Estimated by a model fitted to DFT

| Compound | Method | Remark | Work of interfacial separation [J/m2] |
|---|---|---|---|
| WSi$_{2}$(001) (I4/mmm)/SrMg$_{2}$N$_{2}$(10$\bar{1}$1) (P$\bar{3}$m1) | surrogate r2SCAN+rVV10 | this method failed a lab check: work of separation | 1.2 |
| TaB(010) (Cmcm)/PtGe$_{2}$(101) (Pnnm) | surrogate r2SCAN+rVV10 | - | 4.1 |
| Hf$_{5}$Al$_{3}$N(0001) (P6$_{3}$/mcm)/Pt$_{2}$B(0001) (P6$_{3}$/mmc) | surrogate r2SCAN+rVV10 | - | 4.8 |
| Ag(100) (Fm$\bar{3}$m)/AlInP$_{2}$(100) (P$\bar{4}$m2) [zincblende (110)] | surrogate r2SCAN+rVV10 | this method failed a lab check: work of separation | 1.3 |
| Be(10$\bar{1}$0) (P6$_{3}$/mmc)/PtTe(0001) (R$\bar{3}$m) | surrogate r2SCAN+rVV10 | - | 1.1 |
| Im-3m Mo(100) on P21/c Co2Al9(101) | surrogate r2SCAN+rVV10 | - | 4.5 |
| Fm-3m YH2(110) on Im-3m Nb(111) | surrogate r2SCAN+rVV10 | - | 2.2 |
| P63/mmc Ti(0001) on Fm-3m SrTe(100) | surrogate r2SCAN+rVV10 | this method failed a lab check: work of separation | 1.1 |